Machine-learning estimates, not calculations

crystal & symmetry & case & method & remark & result \\
\hline
wurtzite GaN & - & extra N atom between lattice sites as a nearest neighbour of Sc at a site normally held by Ga & ML-predicted HSE06 & - & binding energy (Fermi level at the conduction band's bottom) 0.68 eV \\
HfO2 & Pca21 & F on O's site next to interstitial Cr & ML-HSE06 & shallow levels aren't counted & transition level below conduction band (+5/+4) 5.02 eV \\
4H-SiC & - & complex of Fe substituting for Si and Sn at a Si site & ML-predicted HSE06 & shallow levels aren't counted & position of the +1/0 level above the VBM 0.35 eV \\
diamond cubic Si & Fd-3m & interstitial Cu atom directly beside a single Fe interstitial & ML-estimated HSE06 & shallow levels aren't counted & +2/+1 charge-state transition energy above the VBM 0.29 eV \\
α-Al2O3 & - & complex of an As_O substitution and an extra, interstitial nickel atom & surrogate HSE06 & - & neutral-state association energy 2.17 eV \\
ZnTe & F-43m & nearest-neighbour configuration of one P atom in place of a host Te atom and the Hf-on-Zn substitution & ML-HSE06 & - & binding energy of the neutral pair 2.02 eV \\
In2O3 & Ia-3 & N atom at an interstitial site carrying total charge -3, bixbyite & estimated r2SCAN & - & activation energy for migration 2.09 eV \\
monoclinic ZrO2 & - & missing zirconium atom paired with a beryllium interstitial & ML-predicted HSE06 & shallow levels aren't counted & thermodynamic charge transition level (+2/+1) from the valence band 1.09 eV \\